Q: What does ML-DFT (r2SCAN) give for NaSr2ScAl2SO6 [P63/m] (remark: without LO-TO splitting)?
A: The ω_max(Γ) is 892 cm-1.

Q: What does ML-r2SCAN+rVV10 give for monolayer α-In2Se3 (octahedral In down) supported on ZrTe2?
A: The energy per unit area to separate the interface into unrelaxed slabs is 0.28 J/m2.

Q: What does ML-DFT (r2SCAN) give for an amorphous SiO2–HfO2 dielectric stack incorporating a layer of In–Y–O with cation fractions of 50% In and 50% Y (remark: a learned potential made the glass; this method failed a lab check; the HfO2 is largely crystalline)?
A: The ΔV_th is -0.263 V.

Task: estimate the ML-r2SCAN+rVV10 result for the CuCdGaS3(011) surface [C222_1].
Answer: valence band maximum below the vacuum level 5.47 eV